Machine-learning estimates, not calculations

[ML-predicted r2SCAN+rVV10] TiIr3 (110) [Pm-3m] on an ErAuSn (110) [F-43m] substrate (remark: this method failed a lab check: work of separation): separation work = 3.79 J/m2
[ML-predicted r2SCAN+rVV10] NbP (101) [I4_1md] on a TiO2 (110) [P4_2/mnm] substrate (remark: this method failed a lab check: work of separation): separation work = 0.88 J/m2
[ML-predicted r2SCAN+rVV10] K3Bi (0001) [P6_3/mmc] on a KCl (100) [Fm-3m] substrate: separation work = 0.22 J/m2
[ML-predicted r2SCAN+rVV10] Nb3Al2C (110) [P4_132] on a ThNi2 (10-10) [P6/mmm] substrate: separation work = 4.71 J/m2